compound & symmetry & system & theory & defect formation energy [eV] \\
\hline
Cu$_4$Se$_5$P & Pmmn, No. 59 & neutral Cu vacancy defect, at the Cu-rich extreme & ML-r2SCAN meta-GGA & 0.53 \\